These calculated values have been blurred a little, so none is exact

polar orthorhombic HfO2, complex of O at an interstitial site and the O_i defect at nearest-neighbour separation / approximate HSE06 (remark: O_i–O_i(-4) may not be converged) / transition level above valence band (-2/-4): 2.35 eV